Estimated by a model fitted to DFT

P63/mmc Mo2GaC(0001) on F-43m InP(111)A / surrogate r2SCAN+rVV10 (remark: this method failed a lab check: work of separation) / work of separation: 3.4 J/m²
ScPt(111) (Pm-3m) with a ZrH2(101) (I4/mmm) overlayer / surrogate r2SCAN+rVV10 / work of separation: 2.2 J/m²
Fm-3m ZrO2(111) on F-43m BeS(111)B / surrogate r2SCAN+rVV10 / work of separation: 1.1 J/m²
HfZrO4(102) (P21) [ferroelectric hafnia (210)] with a Pd4S(100) (P-421c) overlayer / surrogate r2SCAN+rVV10 (remark: this method failed a lab check: work of separation) / work of separation: 1.6 J/m²
C2/m Pt3Si(10-1) on P-4m2 InGaSb2(100) [zincblende (110)] / surrogate r2SCAN+rVV10 (remark: this method failed a lab check: work of separation) / work of separation: 1.8 J/m²
Im-3m Li(110) on I41/amd BaCu2O2(100) / surrogate r2SCAN+rVV10 (remark: this method failed a lab check: work of separation) / work of separation: 1.4 J/m²
Pmmn Cu3Ge(100) on Cmcm Pd3Te2(010) / surrogate r2SCAN+rVV10 / work of separation: 1.9 J/m²
Fm-3m NdTe(100) on F-43m BAs(110) / surrogate r2SCAN+rVV10 (remark: this method failed a lab check: work of separation) / work of separation: 1.1 J/m²